Output of a DFT surrogate (not calculations).

AcBiFO4Sc (#14) / ML-r2SCAN shifted to the HSE06 gap / onset of direct absorption at 10 per μm 4.70 eV
C14H16O8S (P21) / ML-r2SCAN+rVV10 shifted to the HSE06 gap / onset of direct absorption at 10 per μm 5.56 eV
Ca2Cl2CuLa6O11 (#1) / ML-r2SCAN shifted to the HSE06 gap / onset of direct absorption at 10 per μm 5.19 eV
H4La2Se (#166) / ML-r2SCAN shifted to the HSE06 gap / onset of direct absorption at 10 per μm 3.54 eV
Ba2Ca3F30Ge3Sn2 (#4) / ML-r2SCAN shifted to the HSE06 gap / onset of direct absorption at 10 per μm 8.72 eV
F6K3Na3O6W2 (#15) / ML-r2SCAN shifted to the HSE06 gap / onset of direct absorption at 10 per μm 6.37 eV
Ce2N2Se (#139) / ML-r2SCAN shifted to the HSE06 gap+SOC / onset of direct absorption at 10 per μm 2.13 eV
K5Sr6Tl5Te2O6 (P-1) / ML-r2SCAN shifted to the HSE06 gap+SOC / onset of direct absorption at 10 per μm 1.28 eV
GeO3Sr2 (#142) / ML-r2SCAN shifted to the HSE06 gap / onset of direct absorption at 10 per μm 3.01 eV
Al2BiS4 (#126) / ML-r2SCAN shifted to the HSE06 gap+SOC / onset of direct absorption at 10 per μm 3.00 eV
F6K5Tl (#12) / ML-r2SCAN shifted to the HSE06 gap / onset of direct absorption at 10 per μm 6.09 eV
AlO8PW2 (#13) / ML-r2SCAN+U shifted to the HSE06 gap / onset of direct absorption at 10 per μm 2.32 eV
B8H12N6O3 (P-1) / ML-r2SCAN+rVV10 shifted to the HSE06 gap / onset of direct absorption at 10 per μm 6.88 eV
Ba2NdCu2GaO7 (P2/m) / ML-r2SCAN shifted to the HSE06 gap / onset of direct absorption at 10 per μm 3.21 eV
Al2Li6MnNi4Te11 (#2) / ML-r2SCAN+rVV10 shifted to the HSE06 gap / onset of direct absorption at 10 per μm 1.51 eV
FO4PSn2 (#14) / ML-r2SCAN+rVV10 shifted to the HSE06 gap / onset of direct absorption at 10 per μm 4.51 eV
Ba3F11Ta (#63) / ML-r2SCAN+rVV10 shifted to the HSE06 gap / onset of direct absorption at 10 per μm 8.52 eV
AgIn3P2S2 (P-4m2) / ML-r2SCAN+rVV10 shifted to the HSE06 gap / onset of direct absorption at 10 per μm 2.61 eV
C2H14F4N2O2V (#2) / ML-r2SCAN+U+rVV10 shifted to the HSE06 gap / onset of direct absorption at 10 per μm 7.55 eV
F3RbZn (#194) / ML-r2SCAN shifted to the HSE06 gap / onset of direct absorption at 10 per μm 8.57 eV
Pb2S6SbY (#12) / ML-r2SCAN shifted to the HSE06 gap / onset of direct absorption at 10 per μm 2.46 eV
AlCoO3 (#148) / ML-r2SCAN shifted to the HSE06 gap / onset of direct absorption at 10 per μm 4.60 eV
F4K2Pb (#55) / ML-r2SCAN shifted to the HSE06 gap / onset of direct absorption at 10 per μm 6.03 eV
As2Ba2PSbSr4 (#8) / ML-r2SCAN+rVV10 shifted to the HSE06 gap / onset of direct absorption at 10 per μm 2.18 eV